* ordered In0.25Ga0.75BO3 (space group #15), (11-1) face: ML-r2SCAN+rVV10 surface formation energy 1.2 J m-2
* ScNiSb (space group #216), (110) face: ML-r2SCAN+rVV10 surface formation energy 1.7 J m-2
* Cu3NiPd2O6 (space group #98), (100) face: ML-r2SCAN surface formation energy 1.3 J m-2
* SrLa2YIrPt5Au3 (space group #2), (1-10) face: ML-r2SCAN surface formation energy 1.1 J m-2
* Y6TeO12 (space group #2), (001) face: ML-r2SCAN surface formation energy 1.3 J m-2
* Sc8As3Se5 (space group #139), (101) face: ML-r2SCAN surface formation energy 0.8 J m-2
* FePd2Pt8 (space group #12), (20-1) face: ML-r2SCAN surface formation energy 1.9 J m-2
* Pd2Al3 (space group #164), (11-21) face: ML-r2SCAN surface formation energy 1.5 J m-2
* Ni3Bi4 (space group #12), (31-1) face: ML-r2SCAN+rVV10 surface formation energy 0.8 J m-2
* Hf8CoPd9Sn8 (space group #216), (110) face: ML-r2SCAN surface formation energy 1.8 J m-2
* MgPd7Se2 (space group #139), (103) face: ML-r2SCAN+rVV10 surface formation energy 1.3 J m-2
* HC3O5 (space group P21), (001) surface: ML-r2SCAN surface formation energy 0.2 J m-2
* Zr2CuZn3 (space group #25), (122) face: ML-PBEsol surface formation energy 1.8 J m-2
* NbSi15C16 (space group #8), (101) face: ML-r2SCAN surface formation energy 2.4 J m-2
* KRa3SiS3 (space group #50), (021) face: ML-r2SCAN surface formation energy 0.4 J m-2
* Mg3Ta2FeIr2O12 (space group #14), (112) face: ML-r2SCAN+U surface formation energy 1.5 J m-2